Machine-learning estimates, not calculations

Task: estimate the ML-estimated hybrid DFT (HSE06) result for Fe$_{Si}$–Va$_{Si}$ in 3C-SiC (remark: shallow levels aren't counted).
Answer: (1+/0) defect level above the top of the valence band 0.48 eV

Q: What does ML-hybrid DFT (HSE06) give for Cu$_{i}$–O$_{i}$ in baddeleyite-type HfO$_2$ (remark: shallow levels aren't counted)?
A: The (3+/2+) defect level below the bottom of the conduction band is 5.05 eV.